Surrogate-model predictions

{"formula": "quartz (SiO2)", "sg": "P3_221, trigonal", "case": "copper interstitial defect adjacent to a carbon interstitial defect", "xc": "ML-predicted hybrid DFT (HSE06)", "remark": "shallow levels aren't counted", "(3+/2+) defect level below the bottom of the conduction band [eV]": 6.73}
{"formula": "c-In2O3", "case": "tellurium replacing oxygen adjacent to beryllium replacing indium", "xc": "surrogate hybrid DFT (HSE06)", "remark": "shallow levels aren't counted", "(3+/+) defect level below the bottom of the conduction band [eV]": 1.13}
{"formula": "α-Al2O3", "sg": "R-3c", "case": "Be on Al's site next to Ge on Al's site", "xc": "ML-hybrid DFT (HSE06)", "remark": "shallow levels aren't counted", "(+/0) defect level below the bottom of the conduction band [eV]": 7.41}
{"formula": "wurtzite GaN", "sg": "P63mc", "case": "P on N's site next to interstitial C", "xc": "surrogate hybrid DFT (HSE06)", "remark": "shallow levels aren't counted", "(+/0) defect level below the bottom of the conduction band [eV]": 1.25}